Estimated by a model fitted to DFT

α-Al2O3, Fe_Al-W_Al complex
functional: ML-estimated HSE06
remark: shallow levels aren't counted
transition level above valence band (+1/0): 3.9 eV

monoclinic HfO2 [P21/c], nearest-neighbour configuration of the Y_Hf substitutional defect and an interstitial N atom
functional: surrogate HSE06
remark: shallow levels aren't counted
(-1/-2) level measured from the valence band maximum: 2.86 eV

wurtzite GaN [P63mc], nearest-neighbor pair of substitutional Zn on the Ga sublattice and Y substituting for Ga
functional: ML-predicted HSE06
remark: shallow levels aren't counted
(0/-1) level measured from the valence band maximum: 0.4 eV

bixbyite In2O3, mobile interstitial Cr [+1]
functional: ML-estimated r2SCAN
migration barrier: 0.74 eV

Si [Fd-3m], Sb interstitial in charge state 0, diamond-cubic
functional: ML-HSE06
kinetic barrier to long-range diffusion: 0.75 eV

tetragonal SrTiO3, interstitially diffusing As [+5]
functional: ML-HSE06
long-range migration barrier: 1.76 eV

rutile SnO2, Si_Sn-Li_i complex
functional: ML-estimated HSE06
remark: shallow levels aren't counted
+2/+1 level relative to the VBM: 0.16 eV

monoclinic ZrO2 [P21/c], nearest-neighbor pair of a Zn_Zr substitution and copper substituting for zirconium
functional: ML-predicted HSE06
remark: shallow levels aren't counted
-3/-4 level, VBM-referenced: 2.47 eV

4H-SiC, N_C-Na_i complex
functional: estimated HSE06
binding energy (positive if they attract) (between neutral defects): 0.45 eV

InGaZnO4 [P2/m], nearest-neighbour pair of Ga at a site normally held by Zn and the V_Ga defect, an ordered alloy
functional: surrogate HSE06
remark: shallow levels aren't counted
ε(+2/+1) above the valence band maximum: 0.13 eV

MgO [Fm-3m], nearest-neighbour pair of a single K atom replacing Mg and a vacancy left by a missing O atom
functional: surrogate HSE06
energy gain upon K_Mg(-1) + v_O(+1) → K_Mg–v_O(0): 1.54 eV

YF3 [Pnma], migration of interstitial arsenic, orthorhombic, charge +3
functional: ML-estimated r2SCAN
diffusion barrier: 1.71 eV

quartz (silica) [P3$_2$21, #154], defect pair of vanadium in an interstitial position and the oxygen self-interstitial
functional: estimated HSE
remark: shallow levels aren't counted
(+1/0) defect level above the top of the valence band: 3.99 eV

wurtzite AlN [P63mc], nearest-neighbour pair of As occupying one N site and Cl at an interstitial site
functional: estimated HSE06
pair binding energy for a Fermi level at mid-gap: 0.53 eV

Hf0.5Zr0.5O2 in hafnia's polar orthorhombic form, with Hf and Zr in alternate (001) planes, B_Hf substitution paired with an extra, interstitial zirconium atom
functional: estimated HSE06
remark: shallow levels aren't counted
+1/-1 charge-state transition energy above the VBM: 4.5 eV

LaAlO3, interstitial Cr with charge 0, rhombohedral
functional: ML-r2SCAN
rate-limiting migration barrier: 1.33 eV

beta-Si3N4, nearest-neighbor pair of a Si_i interstitial and a Ti atom occupying a Si site
functional: estimated HSE06
remark: shallow levels aren't counted
position of the +2/+1 level above the VBM: 1.99 eV

fluorite CaF2, Ta_Ca-H_i pair
functional: ML-predicted HSE06
remark: shallow levels aren't counted
(+2/+1) level measured from the valence band maximum: 5.74 eV

wurtzite BeO, complex of Lu replacing a Be atom and Ti at a Be site
functional: ML-estimated HSE06
remark: shallow levels aren't counted
location of ε(-1/-2) above the valence band edge: 8.75 eV

fluorite-type NiSi2, Y substituting Ni and migrating via a Ni vacancy
functional: ML-r2SCAN
migration barrier: 3.41 eV

zinc-blende GaAs [F-43m], Ta-on-Ga substitution and a vacancy on the Ga sublattice side by side
functional: ML-estimated HSE06
remark: shallow levels aren't counted
transition level above valence band (-1/-2): 1.17 eV

C [Fd-3m], one Ag atom in place of a host C atom in the first coordination shell of substitutional Mg on the C site
functional: surrogate HSE06
binding energy of the pair in charge state 0: 7.91 eV

InP [F-43m], Al migration by the interstitial mechanism, zinc-blende, charge +1
functional: ML-r2SCAN
rate-limiting migration barrier: 1.25 eV

2H-MoS2 [P63/mmc], Ca_Mo-Y_Mo complex
functional: ML-predicted HSE06
binding energy (Fermi level at mid-gap): 0.14 eV

Mo [Im-3m], vacancy-mediated K_Mo (V_Mo partner), bcc
functional: estimated r2SCAN
activation energy for migration: 1.84 eV

hexagonal La2O3, complex of Ge on the La site and an extra, interstitial Be atom
functional: ML-estimated HSE06
remark: shallow levels aren't counted
-1/-3 level, VBM-referenced: 4.47 eV